Output of a DFT surrogate for possibly hypothetical materials.

| Compound | Space group | Case | Theory | Remark | Result |
|---|---|---|---|---|---|
| amorphous Ti39Sc32Si29 oxide | - | - | an ML model of a learned potential | - | volumetric mass density 3.48 g cm⁻³ |
| Mg3W4N8 | R-3m | neutral N vacancy, N-rich | ML-DFT-r2SCAN | - | E_form 1.87 eV |
| benitoite-type KCaP3O9 | - | - | ML-DFT-r2SCAN | - | E_f -2.63 eV atom⁻¹ |
| Ca8AlCu6Pt | Cmc21 | (010) surface | ML-DFT-r2SCAN | - | E_surf 0.54 J/m^2 |
| amorphous Nb0.67P0.23In0.1O2.4 | - | - | ML-DFT-r2SCAN | a learned potential made the glass | static k value 16.6 |
| Ag2 Ga1 In1 S4(101) slab | I-42m | from the bulk band edges | ML-DFT-r2SCAN | - | ionization potential 5.81 eV |
| Ru(0001) on W-ended W2B(001) (CuAl2 structure) | - | - | ML-r2SCAN+rVV10 | this method failed a lab check | interfacial work of separation 6.14 J/m^2 |
| Cd1 Cu2 Se3 Si1 Te1 | Cm | N_Te, in the growth that favours it most | ML-r2SCAN with HSE06 band edges | further charges may be stable | defect formation energy E^f for a mid-gap Fermi level 2.88 eV |